Estimates, from a fitted model

For each compound: ML-estimated volume per atom [Å^3]; ML-estimated Debye temperature [kelvin]
LiNbSiO<sub>5</sub> is 11.57 570
H<sub>4</sub>C<sub>2</sub>TeSO<sub>2</sub> is 13.79 200
Cs<sub>3</sub>GeSb<sub>3</sub>Se<sub>9</sub> is 33.5 140
PH6C4N2Cl2O is 12.15 240
Ba<sub>2</sub>ZnO<sub>2</sub>Br<sub>0.03</sub>I<sub>1.97</sub> is 27.5 170
Ba<sub>6</sub>Sr<sub>0.95</sub>Ca<sub>0.05</sub>ZrB<sub>6</sub>O<sub>18</sub> is 14.49 360
Ba<sub>3</sub>LiO<sub>4</sub> is 18.36 280
Eu<sub>0.15</sub>Ba<sub>0.85</sub>TiO<sub>3</sub> is 12.85 430
Ce<sub>3</sub>Ni is 27.9 140
KMgCl3 is 24.2 290
FeGdCd<sub>3</sub> is 21.1 210
YbTaSe4 is 24.3 180
AgLaSiSe<sub>4</sub> is 25.2 210
Ba<sub>2</sub>NiO<sub>2</sub>Br<sub>2</sub> is 22.1 210
P2<sub>1</sub>/c CoAgF<sub>4</sub> is 13.02 260
KFeBP3O11 is 12.59 490
Li<sub>3</sub>Fe<sub>3</sub>Ge<sub>6</sub>W<sub>2</sub>S<sub>22</sub> is 21.3 260
CsLiV<sub>2</sub>O<sub>6</sub> is 16.23 280
NaNb1.4MoP0.6O7 is 12.22 440
Sr<sub>3</sub>Yb<sub>2</sub>Cl<sub>2</sub>O<sub>5</sub> is 17.62 330
Ba3Ga13 is 22.4 290
Fd-3m Pr<sub>2</sub>HgSe<sub>4</sub> is 28.6 180
AgS<sub>2</sub> is 19.64 240
CdH<sub>8</sub>C<sub>2</sub>S<sub>2</sub>N<sub>2</sub>O<sub>4</sub> is 12.07 250
O<sub>5</sub>H<sub>7</sub>Cl is 9.62 300
Ba<sub>2</sub>TmS<sub>6</sub> is 25.6 250
P<sub>2</sub>PdO<sub>7</sub> is 12.32 420
Au2F8Na is 14.31 190
Cr<sub>2</sub>Cd<sub>2</sub>S<sub>5</sub> is 19.54 260
KScSb<sub>2</sub>H<sub>2</sub>O<sub>8</sub> is 12.44 410
Pb0.4Ba0.03Ca0.27Sr0.3MoO4 is 14.34 310
Si<sub>4</sub>Se<sub>9</sub> is 28.4 150